Machine-learning estimates, not calculations

monoclinic HfO2 in P21/c, complex of Be on the Hf sublattice and one O atom in an interstitial position at nearest-neighbour separation; ML-HSE06 (remark: shallow levels aren't counted); transition level above valence band (0/-1): 1.87 eV